MnO(PO4) (No. 15) | ML-DFT-r2SCAN | valence-band separation Ev1 − Ev2: 0.138 eV
SrZnSe2 (No. 84) | ML-r2SCAN+rVV10 | valence-band separation Ev1 − Ev2: 0.018 eV
CsAgHg2F6 (No. 123) | ML-DFT-r2SCAN | valence-band separation Ev1 − Ev2: 0.011 eV
BiHoO3 (No. 160) | ML-DFT-r2SCAN | valence-band separation Ev1 − Ev2: 0.243 eV
C8H9I3O2Ta (No. 2) | ML-r2SCAN+rVV10 | valence-band separation Ev1 − Ev2: 0.117 eV
(PH4)2NaGaF6 (No. 225) | ML-DFT-r2SCAN | valence-band separation Ev1 − Ev2: 0.004 eV
C11H9N3O (No. 2) | ML-r2SCAN+rVV10 | valence-band separation Ev1 − Ev2: 0.050 eV
MgBePH (No. 156) | ML-DFT-r2SCAN | valence-band separation Ev1 − Ev2: 0.022 eV
YIn3N4 (No. 215) | ML-DFT-r2SCAN | valence-band separation Ev1 − Ev2: 0.000 eV
Ge18H26N4O10Cd2 (P-1) | ML-r2SCAN+rVV10 | valence-band separation Ev1 − Ev2: 0.130 eV
CaMgB4F16 (No. 43) | ML-DFT-r2SCAN | valence-band separation Ev1 − Ev2: 0.000 eV
PbTcO4Br (No. 31) | ML-DFT-r2SCAN | valence-band separation Ev1 − Ev2: 0.003 eV
C5H4CuNO3Cr (No. 2) | ML-r2SCAN+rVV10 | valence-band separation Ev1 − Ev2: 0.035 eV
Rb10Bi6Sb2Te4Pb3 (No. 18) | ML-r2SCAN+rVV10 | valence-band separation Ev1 − Ev2: 0.022 eV
SnGeSe2 (No. 6) | ML-r2SCAN+rVV10 | valence-band separation Ev1 − Ev2: 0.879 eV
Ba6SrMg5As12 (No. 164) | ML-r2SCAN+rVV10 | valence-band separation Ev1 − Ev2: 0.002 eV